| formula | method | remark | work of separation [J/m²] |
|---|---|---|---|
| tetragonal BaNb7O9(001) deposited on cuprite Cu2O(110) | ML-r²SCAN+rVV10 | this method failed a lab check | 1.67 |
| cubic VH2(111) deposited on M'-GdTaO4(010) | ML-r²SCAN+rVV10 | this method failed a lab check | 0.67 |
| bcc Cr(100) deposited on rhombohedral RbNdS2(0001) | ML-r²SCAN+rVV10 | this method failed a lab check | 0.19 |
| tetragonal Ba4As2O(110) deposited on cubic BaNbO3(100) | ML-r²SCAN+rVV10 | this method failed a lab check | 1.34 |
| cubic CuCl(110) deposited on tetragonal CuAlS2(110) | ML-r²SCAN+rVV10 | this method failed a lab check | 0.86 |
| D03 LaMg3(110) deposited on orthorhombic Y3Ge5(010) | ML-r²SCAN+rVV10 | this method failed a lab check | 1.83 |
| cubic KCl(100) deposited on orthorhombic OsAs2(001), lattice match 2 | ML-r²SCAN+rVV10 | this method failed a lab check | 0.37 |
| monoclinic MgWO4(010) deposited on cubic KCl(100) | ML-r²SCAN+rVV10 | this method failed a lab check | 0.41 |
| tetragonal Zr3GeO8(001) deposited on tetragonal AgAlSe2(101), lattice match 3 | ML-r²SCAN+rVV10 | this method failed a lab check | 0.90 |
| I4/mmm MoSi2(001) on I-42d ZnSnP2(101) | ML-r²SCAN+rVV10 | this method failed a lab check | 1.61 |
| P63/mmc BN(0001) on C2/c CaGa4O7(110) | ML-r²SCAN+rVV10 | this method failed a lab check | 0.44 |
| P6/mmm MgB2(0001) on Fm-3m HgF2(111) | ML-r²SCAN+rVV10 | this method failed a lab check | 4.01 |
| rhombohedral HgIn(11-20) deposited on fcc Cu(110), lattice match 4 | ML-r²SCAN+rVV10 | this method failed a lab check | 2.23 |
| rhombohedral Sr2NI(10-11) deposited on cubic CdSe(110) | ML-r²SCAN+rVV10 | this method failed a lab check | 0.50 |
| C15 YNi2(111) deposited on cubic SiGe(110) | ML-r²SCAN+rVV10 | this method failed a lab check | 3.22 |
| tetragonal XeIF7(001) deposited on TiO2(100) (P42/mnm), lattice match 2 | ML-r²SCAN+rVV10 | this method failed a lab check | 0.15 |
| orthorhombic CaZrO3(010) deposited on rhombohedral Bi2GeTe4(0001) | ML-r²SCAN+rVV10 | this method failed a lab check | 0.40 |
| cubic BaSe(100) deposited on cubic BAs(110) | ML-r²SCAN+rVV10 | this method failed a lab check | 0.33 |
| rhombohedral Sb2Te2Se(0001) deposited on cubic BAs(111)B | ML-r²SCAN+rVV10 | this method failed a lab check | 0.44 |
| cubic LiCl(100) deposited on trigonal HfSe2(0001) | ML-r²SCAN+rVV10 | this method failed a lab check | 0.23 |
| orthorhombic ZrPtGe(001) deposited on tetragonal CuAlS2(101) | ML-r²SCAN+rVV10 | this method failed a lab check | 1.63 |
| tetragonal TaO2(100) deposited on hexagonal MoTe2(0001) | ML-r²SCAN+rVV10 | this method failed a lab check | 0.28 |
| hexagonal Pt2Si3(0001) deposited on bcc Cr(110) | ML-r²SCAN+rVV10 | this method failed a lab check | 3.76 |
| cubic LaB6(111) deposited on HfO2(010) (Pbca) | ML-r²SCAN+rVV10 | this method failed a lab check | 1.55 |